Surrogate-model predictions

{"formula": "hexagonal TaSi₂ (0001) deposited on cubic Ni₃Ge (111)", "xc": "estimated r2SCAN+rVV10", "work of separation [J m-2]": 4.9}
{"formula": "cubic BaNbO₃ (100) deposited on tetragonal Ba₂ZrO₄ (001)", "xc": "estimated r2SCAN+rVV10", "remark": "this method failed a lab check: work of separation", "work of separation [J m-2]": 3}
{"formula": "bcc Ta (110) deposited on spinel Mg₂GeO₄ (110)", "xc": "estimated r2SCAN+rVV10", "remark": "this method failed a lab check: work of separation", "work of separation [J m-2]": 2.8}
{"formula": "trigonal TiSe₂ (0001) deposited on cubic PtSn₂ (111)", "xc": "estimated r2SCAN+rVV10", "work of separation [J m-2]": 0.6}
{"formula": "trigonal Ti₆O (0001) deposited on bcc Cs (100)", "xc": "estimated r2SCAN+rVV10", "work of separation [J m-2]": 1.1}
{"formula": "rhombohedral KPrO₂ (10-14) deposited on orthorhombic GdAlO₃ (100)", "xc": "estimated r2SCAN+rVV10", "work of separation [J m-2]": 1}
{"formula": "cubic V₃Sb (111) deposited on cubic LaPd₃ (111)", "xc": "estimated r2SCAN+rVV10", "work of separation [J m-2]": 2.8}
{"formula": "orthorhombic HfSi (001) deposited on orthorhombic Ag₃PSe₄ (110)", "xc": "estimated r2SCAN+rVV10", "remark": "this method failed a lab check: work of separation", "work of separation [J m-2]": 1.5}
{"formula": "tetragonal Ga₂AsP (100) [zincblende (110)] deposited on hexagonal Li₃As (10-10)", "xc": "estimated r2SCAN+rVV10", "work of separation [J m-2]": 0.7}
{"formula": "Td-WTe₂ (001) deposited on hexagonal Cd (10-11)", "xc": "estimated r2SCAN+rVV10", "work of separation [J m-2]": 0.7}
{"formula": "Pm-3m ThRh3(100) on P4/nmm CaHBr(001)", "xc": "estimated r2SCAN+rVV10", "remark": "this method failed a lab check: work of separation", "work of separation [J m-2]": 0.5}
{"formula": "cubic AcH₂ (111) deposited on hexagonal Tb (10-10)", "xc": "estimated r2SCAN+rVV10", "work of separation [J m-2]": 1.4}
{"formula": "rhombohedral Bi (01-12) deposited on L12 ScRh₃ (111)", "xc": "estimated r2SCAN+rVV10", "work of separation [J m-2]": 2.5}
{"formula": "cubic ZrB₁₂ (110) deposited on rhombohedral RhF₃ (01-12)", "xc": "estimated r2SCAN+rVV10", "remark": "this method failed a lab check: work of separation", "work of separation [J m-2]": 2.2}
{"formula": "Rh (001)/LaInO₃ (100) interface", "xc": "estimated r2SCAN+rVV10", "remark": "this method failed a lab check: a work of adhesion's change between two substrates", "work of separation [J m-2]": 2.1}
{"formula": "tetragonal BiOI (001) deposited on cubic HfPdSn (100)", "xc": "estimated r2SCAN+rVV10", "work of separation [J m-2]": 0.7}
{"formula": "cubic ZrRu (110) deposited on cubic LaMg₂ (110)", "xc": "estimated r2SCAN+rVV10", "work of separation [J m-2]": 2.6}
{"formula": "P6/mmm ZrB2(11-20) on Pm-3m CoAl(100)", "xc": "estimated r2SCAN+rVV10", "work of separation [J m-2]": 5.5}
{"formula": "bcc Mo (110) deposited on rhombohedral Pt₂Te₃ (0001)", "xc": "estimated r2SCAN+rVV10", "work of separation [J m-2]": 2.1}
{"formula": "hexagonal AlN (10-10) deposited on α-ThSiO₄ (110)", "xc": "estimated r2SCAN+rVV10", "work of separation [J m-2]": 1.6}
{"formula": "rhombohedral Ca₂AsI (0001) deposited on enargite-type Cu₃PSe₄ (010)", "xc": "estimated r2SCAN+rVV10", "work of separation [J m-2]": 0.2}
{"formula": "rhombohedral LiPb (01-12) deposited on hexagonal NbAu₂ (10-11)", "xc": "estimated r2SCAN+rVV10", "work of separation [J m-2]": 2}
{"formula": "monoclinic NbAs₂ (20-1) deposited on cubic TmAu (110)", "xc": "estimated r2SCAN+rVV10", "work of separation [J m-2]": 2.5}
{"formula": "Pm-3n V3Sn(110) on I4/mmm TiAl3(101)", "xc": "estimated r2SCAN+rVV10", "work of separation [J m-2]": 4.5}
{"formula": "tetragonal TiSb₂ (112) deposited on hexagonal MgB₂ (0001)", "xc": "estimated r2SCAN+rVV10", "work of separation [J m-2]": 3.2}
{"formula": "R-3m BaGeF6(10-10) on I-42d SiO2(100)", "xc": "estimated r2SCAN+rVV10", "work of separation [J m-2]": 1.4}
{"formula": "orthorhombic Y₄C₅ (010) deposited on tetragonal Nb₅Se₄ (110)", "xc": "estimated r2SCAN+rVV10", "work of separation [J m-2]": 2}
{"formula": "hexagonal Ti (0001) deposited on α-V₂C (110)", "xc": "estimated r2SCAN+rVV10", "work of separation [J m-2]": 4.8}
{"formula": "tetragonal Ba₄Sb₂O (101) deposited on hexagonal PbI₂ (0001) [4H polytype]", "xc": "estimated r2SCAN+rVV10", "work of separation [J m-2]": 0.3}
{"formula": "cubic LuRh₂ (111) deposited on trigonal CaI₂ (0001)", "xc": "estimated r2SCAN+rVV10", "remark": "this method failed a lab check: work of separation", "work of separation [J m-2]": 0.5}
{"formula": "hexagonal AgCoO₂ (0001) deposited on α-Cr₂O₃ (0001)", "xc": "estimated r2SCAN+rVV10", "work of separation [J m-2]": 1.8}
{"formula": "orthorhombic NbB (111) deposited on hexagonal MoC (10-10)", "xc": "estimated r2SCAN+rVV10", "work of separation [J m-2]": 5.1}